Task: estimate the ML-r2SCAN+rVV10 result for melt-quenched amorphous Si27As38Te35 (at.%) (remark: a learned potential made the glass).
Answer: Young's modulus 24.7 GPa

Q: What does ML-r2SCAN+rVV10 give for melt-quenched amorphous Hf90S10 (density 3.102 g/cm³) (remark: a learned potential made the glass)?
A: The Young's modulus is 146 GPa.

Task: estimate the ML-r2SCAN+rVV10 result for melt-quenched amorphous Si0.72Zr0.23La0.05O1.34N0.42 (remark: a learned potential made the glass).
Answer: Young's modulus 104 GPa

Q: What does ML-r2SCAN+rVV10 give for amorphous Si51Na18La17Ca14 oxide (remark: a learned potential made the glass)?
A: The Young's modulus is 66 GPa.

Task: estimate the ML-r2SCAN+rVV10 result for amorphous Si61P21B18 oxide (remark: a learned potential made the glass).
Answer: Young's modulus 54 GPa

Task: estimate the ML-r2SCAN+rVV10 result for melt-quenched amorphous B2O3–ZnO (46 mol% B2O3, 54 mol% ZnO) (remark: a learned potential made the glass).
Answer: Young's modulus 61 GPa

Q: What does ML-r2SCAN+rVV10 give for melt-quenched amorphous Ta2O5–HfO2–SrO–ZrO2 (27.4 mol% Ta2O5, 39.5 mol% HfO2, 22.9 mol% SrO, 10.2 mol% ZrO2) (remark: a learned potential made the glass)?
A: The Young's modulus is 100 GPa.

Task: estimate the ML-r2SCAN+rVV10 result for melt-quenched amorphous Al0.68Si0.32O0.8N0.58 (remark: a learned potential made the glass).
Answer: Young's modulus 183 GPa

Q: What does ML-r2SCAN+rVV10 give for melt-quenched amorphous Ge15Si28Sb25Te32 (at.%) (remark: a learned potential made the glass)?
A: The Young's modulus is 34.0 GPa.

Q: What does ML-r2SCAN+rVV10 give for melt-quenched amorphous CaO–SiO2 (63 mol% CaO, 37 mol% SiO2) (remark: a learned potential made the glass)?
A: The Young's modulus is 74 GPa.

Task: estimate the ML-r2SCAN+rVV10 result for amorphous Ti85Nb14La1 oxide (remark: a learned potential made the glass).
Answer: Young's modulus 116 GPa

Task: estimate the ML-r2SCAN+rVV10 result for amorphous Se43Ba22Ga18Al17 oxide (remark: a learned potential made the glass).
Answer: Young's modulus 46.7 GPa

Task: estimate the ML-r2SCAN+rVV10 result for amorphous Ca62Pt38 oxide (remark: a learned potential made the glass).
Answer: Young's modulus 70 GPa

Task: estimate the ML-r2SCAN+rVV10 result for melt-quenched amorphous MgO–ZnO–Ga2O3 (46.9 mol% MgO, 38.9 mol% ZnO, 14.3 mol% Ga2O3) (remark: a learned potential made the glass).
Answer: Young's modulus 106 GPa

Q: What does ML-r2SCAN+rVV10 give for melt-quenched amorphous Ge11Sb11Se78 (at.%) (remark: a learned potential made the glass)?
A: The Young's modulus is 14.5 GPa.

Q: What does ML-r2SCAN+rVV10 give for melt-quenched amorphous Si9Te6Se85 (at.%) (remark: a learned potential made the glass)?
A: The Young's modulus is 12.1 GPa.

Q: What does ML-r2SCAN+rVV10 give for amorphous La37Zr35Zn15Si13 oxide (remark: a learned potential made the glass)?
A: The Young's modulus is 97 GPa.

Q: What does ML-r2SCAN+rVV10 give for melt-quenched amorphous HfO2–TiO2–ZnO (50 mol% HfO2, 30 mol% TiO2, 20 mol% ZnO) (remark: a learned potential made the glass)?
A: The Young's modulus is 131 GPa.

Task: estimate the ML-r2SCAN+rVV10 result for amorphous Pb58Te42 oxide (remark: a learned potential made the glass).
Answer: Young's modulus 29.0 GPa

Q: What does ML-r2SCAN+rVV10 give for amorphous Bi55Ca45 oxide (remark: a learned potential made the glass)?
A: The Young's modulus is 46.6 GPa.

Task: estimate the ML-r2SCAN result for melt-quenched amorphous W43Si16N41 (at.%) (remark: a learned potential made the glass; the modulus is about 15% above a fully relaxed glass's).
Answer: Young's modulus 202 GPa

Q: What does ML-r2SCAN+rVV10 give for melt-quenched amorphous Zn7Te93 (at.%) (remark: a learned potential made the glass)?
A: The Young's modulus is 20.0 GPa.

Q: What does ML-r2SCAN+rVV10 give for melt-quenched amorphous C19H46N18Si17 (density 2.273 g/cm³) (remark: a learned potential made the glass)?
A: The Young's modulus is 139 GPa.

Task: estimate the ML-r2SCAN+rVV10 result for melt-quenched amorphous Ta2O5–GeO2–ZnO (48.1 mol% Ta2O5, 35.6 mol% GeO2, 16.3 mol% ZnO) (remark: a learned potential made the glass).
Answer: Young's modulus 85 GPa

Q: What does ML-r2SCAN+rVV10 give for melt-quenched amorphous La14Ge21Sb54Se11 (at.%) (remark: a learned potential made the glass)?
A: The Young's modulus is 39.4 GPa.

Task: estimate the ML-r2SCAN+rVV10 result for amorphous Y54Lu29Hf17 oxide (remark: a learned potential made the glass).
Answer: Young's modulus 119 GPa

Q: What does ML-r2SCAN give for melt-quenched amorphous Ni80N20 (remark: a learned potential made the glass; the modulus is about 15% above a fully relaxed glass's)?
A: The Young's modulus is 119 GPa.

Q: What does ML-r2SCAN+rVV10 give for melt-quenched amorphous Zr29Si32Te39 (at.%) (remark: a learned potential made the glass)?
A: The Young's modulus is 43.7 GPa.

Q: What does ML-r2SCAN+rVV10 give for melt-quenched amorphous Si14Se49S37 (at.%) (remark: a learned potential made the glass)?
A: The Young's modulus is 10.6 GPa.

Task: estimate the ML-r2SCAN+rVV10 result for amorphous Si58B24Mg14Al4 oxynitride with 20% N (remark: a learned potential made the glass).
Answer: Young's modulus 87 GPa

Q: What does ML-r2SCAN+rVV10 give for melt-quenched amorphous TeO2-SnO2 (molar ratio 71:29) (remark: a learned potential made the glass)?
A: The Young's modulus is 55 GPa.

Q: What does ML-r2SCAN+rVV10 give for melt-quenched amorphous Ge11As23Sb21Se45 (at.%) (remark: a learned potential made the glass)?
A: The Young's modulus is 20.8 GPa.